Surrogate-model predictions

1. Pm-3m HoTl(111) on Fm-3m LiBr(100): ML-r2SCAN+rVV10 (remark: this method failed a lab check: work of separation) ideal work of separation 0.46 J m⁻²
2. antiperovskite Na$_{3}$OCl(100) covered by cubic Li$_{3}$Sb(100): ML-r2SCAN+rVV10 ideal work of separation 1.3 J m⁻²
3. chalcopyrite CuAlTe$_{2}$(001) covered by fcc Au(111): ML-r2SCAN+rVV10 (remark: this method failed a lab check: work of separation) ideal work of separation 1.05 J m⁻²
4. R-3m KPrO2(10-14) on I41/a SrZnF4(112): ML-r2SCAN+rVV10 ideal work of separation 0.98 J m⁻²